Surrogate-model predictions

Task: estimate the ML-estimated r2SCAN+rVV10 result for a film of Pm-3m PdCu3 (100) on Fm-3m LiCl (100) (remark: this method failed a lab check: work of separation).
Answer: separation work 0.51 J m⁻²

Q: What does ML-estimated r2SCAN+rVV10 give for P63/mmc Pr(0001) on Imma Ca3GeO(121) (remark: this method failed a lab check: work of separation)?
A: The separation work is 1.05 J m⁻².

Task: estimate the ML-estimated r2SCAN+rVV10 result for a film of P4/mmm PdHg (110) on Pm-3m NdZn (100).
Answer: separation work 2.52 J m⁻²

Task: estimate the ML-estimated r2SCAN+rVV10 result for Re (0001) in contact with Al-terminated Nb2AlC (0001) (211 MAX type) (remark: this method has passed no lab check, and failed one on pairs that react).
Answer: ideal work of separation (W_sep) 4.44 J m⁻²

Task: estimate the ML-estimated r2SCAN+rVV10 result for a film of I-42d CuInTe2 (110) on R3m GeTe (11-20).
Answer: separation work 0.7 J m⁻²

Q: What does ML-estimated r2SCAN+rVV10 give for P63/mmc V2GaC(0001) on Cmcm BaCu4S3(010) (remark: this method failed a lab check: work of separation)?
A: The separation work is 2.49 J m⁻².

Q: What does ML-estimated r2SCAN+rVV10 give for a film of Fm-3m NiO (100) on Fm-3m KF (100)?
A: The separation work is 0.44 J m⁻².

Q: What does ML-estimated r2SCAN+rVV10 give for Tl(0001) on MgWO4(010) (wolframite structure) (remark: this method failed a lab check: a work of adhesion's change between two substrates)?
A: The ideal work of separation (W_sep) is 0.42 J m⁻².

Q: What does ML-estimated r2SCAN+rVV10 give for Mo (110) in contact with ZrSi2 (001) (C49 type) (remark: this method has passed no lab check, and failed one on pairs that react)?
A: The ideal work of separation (W_sep) is 4.02 J m⁻².

Task: estimate the ML-estimated r2SCAN+rVV10 result for Pm-3m YAg(100) on C2/m Ti8Se3(001).
Answer: separation work 2.47 J m⁻²